Crystal; Symmetry; Case; Theory; Remark; Result
tetragonal Ta2V2SiRu3W4; I-42m, #121; -; ML-r²SCAN; -; bulk modulus 278 GPa
Fm-3m Pd(100) on R-3c Al2O3(0001), fit 2; -; -; ML-r²SCAN+rVV10 with HSE06 band edges; this method failed a lab check; electron Schottky barrier 5.26 eV
tetragonal TiWNi14; P4/mmm, #123; -; ML-r²SCAN; -; bulk modulus 227 GPa
Cs2NaBi; Cmcm; interstitial Bi; ML-HSE; further charges may be stable; transition level ε(+/0) measured from the VBM 0.43 eV
SrCaI4O12; C2/c; -; ML-r²SCAN; -; ion-clamped dielectric constant (r²SCAN) 3.52
In0.6875Ga0.3125As0.8125P0.1875/In0.4375Ga0.5625Sb heterojunction, (001) orientation, at the in-plane lattice constant of GaSb; -; -; ML-HSE06 with spin–orbit coupling; this method failed a lab check; VBM of In0.6875Ga0.3125As0.8125P0.1875 relative to In0.4375Ga0.5625Sb -0.64 eV
I4/mmm Hf3Te2(001) on Fm-3m LaP(100), fit 2; -; -; ML-r²SCAN+rVV10; this method failed a lab check; W_sep 0.47 J/m2
tetragonal zirconia(001) deposited on bismuth diselenide (100); -; -; ML-r²SCAN+rVV10; this method failed a lab check; W_sep 0.64 J/m2